Machine-learning estimates, not calculations

Ba₃SnO (110)/LaN (100) interface by surrogate r²SCAN+rVV10 (remark: this method failed a lab check: work of separation) → work of separation 0.49 J/m²
Pt (111)/YB₁₂ (110) interface by surrogate r²SCAN+rVV10 → work of separation 4.15 J/m²
Fd-3m HfMo2(111) on Fm-3m HoS(100) by surrogate r²SCAN+rVV10 → work of separation 2.5 J/m²
Mg₃NF₃ (100)/NaInSe₂ (10-14) interface by surrogate r²SCAN+rVV10 → work of separation 0.81 J/m²
Pnnm NiSb2(110) on Fm-3m Pb(100) by surrogate r²SCAN+rVV10 → work of separation 1.22 J/m²
RbNdSe₂ (10-14)/Mg₂Ge (110) interface by surrogate r²SCAN+rVV10 → work of separation 0.79 J/m²
Ba₄As₂O (101)/Al₄CO₄ (110) interface by surrogate r²SCAN+rVV10 → work of separation 0.98 J/m²
Yb (100)/RbAlF₄ (001) interface by surrogate r²SCAN+rVV10 (remark: this method failed a lab check: work of separation) → work of separation 0.16 J/m²
Nb₂AlC (0001)/Ba₃P₂O₈ (0001) interface by surrogate r²SCAN+rVV10 (remark: this method failed a lab check: work of separation) → work of separation 0.43 J/m²
TbHg (110)/BaCO₃ (100) interface by surrogate r²SCAN+rVV10 (remark: this method failed a lab check: work of separation) → work of separation 1.01 J/m²
Pnma PtSi(100) on P63/mmc Er(10-10) by surrogate r²SCAN+rVV10 → work of separation 3.79 J/m²
P21/m HfSe3(001) on Pmc21 AlGaN2(100) [wurtzite (11-20)] by surrogate r²SCAN+rVV10 → work of separation 0.37 J/m²
Ni₃B (001)/CaMg₂As₂ (10-11) interface by surrogate r²SCAN+rVV10 (remark: this method failed a lab check: work of separation) → work of separation 2 J/m²
Mo₅Si₃ (110)/RbH (110) interface by surrogate r²SCAN+rVV10 (remark: this method failed a lab check: work of separation) → work of separation 1.17 J/m²
Pd₇Se₄ (010)/LiPd (0001) interface by surrogate r²SCAN+rVV10 → work of separation 2.48 J/m²
YMg (100)/BaHI (001) interface by surrogate r²SCAN+rVV10 (remark: this method failed a lab check: work of separation) → work of separation 0.5 J/m²